These calculated values have been blurred a little, so none is exact

- rutile (TiO2), nearest-neighbor pair of a vacant Ti site and a Nb_Ti substitution: approximate HSE06 (remark: sensitive to the host's soft mode; the host may rearrange around Nb_Ti–v_Ti(0); the host may rearrange around v_Ti(0)) binding energy in the neutral charge state 2.24 eV